InP₀.₁₈₇₅As₀.₈₁₂₅/In₀.₃₇₅Al₀.₆₂₅P₀.₄₃₇₅Sb₀.₅₆₂₅ heterostructure, coherently strained to (001)-oriented GaAs; ML-HSE06+SOC (remark: this method failed a lab check); Ec(second layer) - Ec(first layer) 0.58 eV
In₀.₄₃₇₅Ga₀.₅₆₂₅As₀.₄₃₇₅Sb₀.₅₆₂₅/In₀.₄₃₇₅Al₀.₅Ga₀.₀₆₂₅As heterostructure, coherently strained to (001)-oriented InP; ML-HSE06+SOC (remark: this method failed a lab check); Ec(second layer) - Ec(first layer) 0.14 eV
AlP₀.₄₃₇₅As₀.₅₆₂₅/Ga₀.₃₁₂₅Al₀.₆₈₇₅As heterostructure, coherently strained to (001)-oriented AlAs; ML-HSE06+SOC (remark: this method failed a lab check); Ec(second layer) - Ec(first layer) 0.38 eV
In₀.₁₈₇₅Al₀.₁₂₅Ga₀.₆₈₇₅As/Al₀.₁₈₇₅Ga₀.₈₁₂₅As₀.₅Sb₀.₅ heterostructure, coherently strained to (001)-oriented Al₀.₅Ga₀.₅As₀.₂₅Sb₀.₇₅; ML-HSE06+SOC (remark: this method failed a lab check); Ec(second layer) - Ec(first layer) 0.40 eV
CdTe/Cd₀.₅Zn₀.₅Te heterostructure, coherently strained to (110)-oriented MgSe₀.₁₂₅Te₀.₈₇₅; ML-HSE06+SOC (remark: this method failed a lab check); Ec(second layer) - Ec(first layer) 0.10 eV
Sn₀.₀₆₂₅Ge₀.₉₃₇₅/Ga₀.₀₆₂₅Al₀.₉₃₇₅As heterostructure, coherently strained to (110)-oriented Ge; ML-HSE06+SOC (remark: this method failed a lab check); Ec(second layer) - Ec(first layer) 0.12 eV
AlP/In0.5625Al0.4375As0.0625P0.9375 on GaP(001); ML-HSE06+SOC (remark: this method failed a lab check); Ec(second layer) - Ec(first layer) 0.17 eV
GaAs0.6875P0.3125/GaAs0.625Sb0.375 on GaAs0.5Sb0.5(001); ML-HSE06+SOC (remark: this method failed a lab check); Ec(second layer) - Ec(first layer) 0.00 eV